Task: estimate the ML-r²SCAN+rVV10 result for TlLaCaTe2Se (No. 63).
Answer: vibrational free energy at 50 K 16 meV per atom

Task: estimate the ML-DFT-r2SCAN result for a neutral samarium-site vacancy in Sm2CoS4 (No. 74) (under samarium-rich conditions).
Answer: E_f (unrelaxed) 9 eV

Task: estimate the ML-DFT-r2SCAN result for CuIr5S8 (F-43m).
Answer: unscreened Drude ħω_p 1.6 eV

Q: What does ML-r²SCAN+rVV10 with HSE06 band edges give for a substitutional iridium impurity at the sulfur site in tin disulfide (No. 186) (growth conditions giving the lowest defect formation energy) (remark: further charges may be stable)?
A: The ΔE_f(q = +2) with the Fermi energy at the VBM is 0.6 eV.